YRhSb₂ (space group Cmcm), neutral V_Rh center, Rh-rich growth conditions / ML-r²SCAN / formation energy 1.22 eV
Dy₃Zn (space group Immm) / ML-r²SCAN / plasma frequency 2.95 eV